Learned estimates of DFT results for materials that may not exist.

compound & symmetry & system & method & remark & result \\
\hline
CuTi(AsO4)2 & P21/m & (10-1) surface, from the bulk band edges & ML-r²SCAN & - & VBM depth below vacuum 7.8 eV \\
a-Fe$_{51}$B$_{35}$Zr$_{14}$ & - & - & ML-r²SCAN & a learned potential made the glass; the modulus is about 15% above a fully relaxed glass's & tensile modulus 184 GPa \\
Mg2Er on α-Ga2O3(0001) & - & - & ML-r²SCAN with HSE06 band edges & this method failed a lab check; 4f levels left out & n-type SBH -0.1 eV \\
thallium gallium selenide (TlGa$_{5}$Se$_{8}$) & P$\bar{4}$2m, tetragonal & - & ML-r²SCAN+rVV10 & - & m$_{h}$* 1.1 mₑ \\
strontium indium yttrium selenide (Sr$_{2}$InYSe$_{4}$) & P2/m, monoclinic & - & ML-r²SCAN+rVV10 & - & modulus of rigidity (G) 28 GPa \\
lanthanum gadolinium oxide (La$_{13}$Gd$_{3}$O$_{23}$) & P3m1, trigonal & - & ML-r²SCAN & - & m$_{e}$* 1.6 mₑ \\
BiSb3Te6 & Cm & interstitial Li, in the growth that favours it most & ML-r²SCAN+rVV10 with HSE06 band edges & further charges may be stable & defect formation energy E^f for a mid-gap Fermi level 0.7 eV \\
Pm-3m VRh3(100) on Im-3 IrAs3(100) & - & - & ML-r²SCAN+rVV10 with HSE06 band edges & this method failed a lab check & n-type SBH 1.1 eV \\
WSSe monolayer (S side down) contacted by PtTe & - & - & ML-r²SCAN+rVV10 with HSE06 band edges & this method failed a lab check & n-type SBH 0.8 eV \\
GaAs0.625Sb0.375/In0.5625Al0.25Ga0.1875As0.0625P0.9375 on InP(001) & - & - & ML-HSE06 + spin-orbit coupling & this method failed a lab check & VBM of GaAs$_{0.625}$Sb$_{0.375}$ relative to In$_{0.5625}$Al$_{0.25}$Ga$_{0.1875}$As$_{0.0625}$P$_{0.9375}$ 0.7 eV \\
Ge$_{7}$Pd$_{3}$ & C2/m, monoclinic & (10$\bar{1}$) surface & ML-RPBE & - & RPBE ΔE$_{ads}$(*C) 3.7 eV \\
barium bismuth indium sulfide (Ba$_{2}$BiInS$_{5}$) & Cmc2$_{1}$, orthorhombic & La$_\text{Ba}$ & ML-r²SCAN+rVV10 with HSE06 band edges & further charges may be stable & E(+/0) - E$_{VBM}$ 2.2 eV \\
Cs$_{2}$CrO$_{2}$S$_{2}$ & C2/c, monoclinic & - & ML-r²SCAN+rVV10 & - & m$_{h}$* 4 mₑ \\
intermetallic Ni$_{2}$WCr & Fm$\bar{3}$m, cubic & - & ML-r²SCAN & - & modulus of rigidity (G) 84 GPa \\
Y6Fe2Cu & Immm & (010) surface & ML-r²SCAN+rVV10 & - & surface energy σ 1.2 J/m^2 \\
In0.5625Al0.4375As0.125P0.875/In0.625Al0.125Ga0.25As0.375P0.625 on GaAs0.75P0.25(001) & - & - & ML-HSE06 + spin-orbit coupling & this method failed a lab check & CBM of In$_{0.625}$Al$_{0.125}$Ga$_{0.25}$As$_{0.375}$P$_{0.625}$ relative to In$_{0.5625}$Al$_{0.4375}$As$_{0.125}$P$_{0.875}$ -0.2 eV \\